Estimated by a model fitted to DFT

AlTi$_4$N$_3$(0001) on a tetragonal ZrO$_2$(100) substrate / surrogate r2SCAN+rVV10 (remark: this method failed a lab check: work of separation) / work of separation 2.54 J/m²
Ru$_5$Si$_3$(010) on a SrAgP(10$\bar{1}$2) substrate / surrogate r2SCAN+rVV10 (remark: this method failed a lab check: work of separation) / work of separation 2.42 J/m²
Nb$_3$S$_4$(10$\bar{1}$0) on an Os(0001) substrate / surrogate r2SCAN+rVV10 / work of separation 2.47 J/m²
Pd$_3$B(001) on a ScGe(001) substrate / surrogate r2SCAN+rVV10 / work of separation 2.69 J/m²
Nb$_4$N$_5$(100) on a HoHg(110) substrate / surrogate r2SCAN+rVV10 / work of separation 2.68 J/m²
R-3c NdAlO3(01-12) on Cmce Bi2TeO6(010) / surrogate r2SCAN+rVV10 / work of separation 2.08 J/m²
CaSc$_2$O$_4$(001) on an Ag$_2$O(100) substrate / surrogate r2SCAN+rVV10 / work of separation 1.61 J/m²
TaN-terminated tungsten carbide-structured TaN(10$\bar{1}$1) with a Pb(001) overlayer / surrogate r2SCAN+rVV10 (remark: this method has passed no lab check, and failed one on pairs that react) / work of separation 1.59 J/m²